Estimated by a model fitted to DFT

Formula; Method; Work of interfacial separation [J/m²]
P-62m CaAgP(10-10) on Fm-3m BaTe(100); ML-predicted r2SCAN+rVV10; 0.8
film of NdMg2(111) on YGa2(10-11); ML-predicted r2SCAN+rVV10; 2